# Output of a DFT surrogate for materials that may not exist (not first-principles results)

KDyS2 (R-3m), (10-17) surface
functional: ML-DFT (r2SCAN)
remark: 4f levels left out
ionization potential: 4.8 eV

Na2Bi2PaSe6 (C2/m), (31-2) surface
functional: ML-r2SCAN+rVV10
ionization potential: 3.9 eV

MnGe$_{2}$Se$_{4}$(110) surface (No. 40)
functional: ML-DFT (r2SCAN)
ionization potential: 5.5 eV

NaYCu$_{2}$O$_{4}$(114) surface (No. 139)
functional: ML-r2SCAN+U
ionization potential: 4.9 eV

C$_{10}$H$_{11}$N$_{3}$O(010) surface (No. 9)
functional: ML-r2SCAN+U
ionization potential: 5.3 eV

Bi$_{2}$ZnZrO$_{6}$(010) surface (No. 9)
functional: ML-DFT (r2SCAN)
ionization potential: 6.0 eV

AlSe$_{2}$(101) surface (No. 58)
functional: ML-r2SCAN+rVV10
ionization potential: 5.7 eV

Li4PbO4 (P-1), (101) surface
functional: ML-r2SCAN+rVV10
ionization potential: 5.6 eV

LiNd$_{2}$In$_{2}$BiTe$_{6}$(010) surface (No. 14)
functional: ML-DFT (r2SCAN)
remark: 4f levels left out
ionization potential: 4.6 eV

GdNbReO6(110) surface (Pna21, no. 33)
functional: ML-DFT (r2SCAN)
ionization potential: 4.3 eV

RhPSe(100) surface (No. 31)
functional: ML-r2SCAN+D4
ionization potential: 5.3 eV

Nb5(NH2)N8 (C2/m), (110) surface
functional: ML-DFT (r2SCAN)
ionization potential: 5.7 eV